Estimated by a model fitted to DFT

formula & method & remark & work of separation [J/m²] \\
\hline
Sr (10-11) (P6_3/mmc) on a Ta2Si (101) (I4/mcm) substrate & ML-estimated r2SCAN+rVV10 & - & 1.8 \\
Ti3AlN (100) (Pm-3m) on a ZnCr2O4 (100) (Fd-3m) substrate & ML-estimated r2SCAN+rVV10 & this method failed a lab check: work of separation & 3.9 \\